formula	space group	functional	K_0 [GPa]
ordered W1.75Mo0.25Si	P4mm	ML-DFT (r2SCAN)	280
Zr3Sc2Ni15Ge6S5	Pmn2_1	ML-DFT (r2SCAN)	146